Estimated by a model fitted to DFT

{"compound": "CuPd(110) on a NiSi2(111) substrate", "method": "estimated r2SCAN+rVV10", "remark": "this method has passed no lab check, and failed one on pairs that react", "interfacial work of separation [J m⁻²]": 3.5}